Surrogate-model predictions for possibly hypothetical materials

ML-r2SCAN run on Pt5CuAg2 (Pbam) finished: plasma frequency = 4.88 eV
ML-r2SCAN run on Ba4PtGa3 (Pmm2) finished: plasma frequency = 2.32 eV
ML-r2SCAN run on InGaAg4Au5 (C2/m) finished: plasma frequency = 6.79 eV
ML-r2SCAN run on FeIn4 (P-1) finished: plasma energy ħω_p (r2SCAN) = 3.32 eV
ML-r2SCAN run on MgMnTi2 (Cmcm) finished: plasma frequency = 2.72 eV
ML-r2SCAN run on NaCa2Se (R-3m) finished: plasma frequency = 2.76 eV
ML-r2SCAN run on Ru3IrTe8 (P2/m) finished: plasma frequency = 2.43 eV
ML-r2SCAN run on Ta2NbO3 (P4/mmm) finished: plasma frequency = 4.45 eV
ML-r2SCAN run on YNi4Ru2RhAu (C2/m) finished: plasma frequency = 3.23 eV
ML-r2SCAN run on Nb6VIn2 (P-6m2) finished: plasma frequency = 2.79 eV
ML-r2SCAN run on Sr4ZnP (F-43m) finished: plasma frequency = 1.56 eV
ML-r2SCAN run on Ir2Mo (P6/mmm) finished: plasma energy ħω_p (r2SCAN) = 6.70 eV
ML-r2SCAN run on Ba2TlAs5Pd2Pt3 (P63/mmc) finished: plasma frequency = 3.85 eV
ML-r2SCAN run on Ni4CuZn7 (P-1) finished: plasma frequency = 5.52 eV
ML-r2SCAN run on VPd14Ga (P4/mmm) finished: plasma frequency = 3.81 eV
ML-r2SCAN run on Pt4GeAu (Cmc2_1) finished: plasma frequency = 3.80 eV
ML-r2SCAN run on Zr5Ru4Au (P4/mmm) finished: plasma frequency = 3.85 eV
ML-r2SCAN run on Mg4TiFe5 (P-1) finished: plasma frequency = 2.97 eV
ML-r2SCAN run on NbFe3Al2 (Cmc2_1) finished: plasma frequency = 1.88 eV
ML-r2SCAN run on RaY5ScAl4Rh (Pca2_1) finished: plasma frequency = 1.83 eV
ML-r2SCAN run on La2Mg3Au2Ga (Cm) finished: plasma frequency = 3.01 eV
ML-r2SCAN run on Zr2V4In3N3 (C2/c) finished: plasma frequency = 1.89 eV
ML-r2SCAN run on BaCuGaP2 (P4/m) finished: plasma frequency = 1.06 eV
ML-r2SCAN run on NiRh5Pt4 (P4/mmm) finished: plasma frequency = 6.74 eV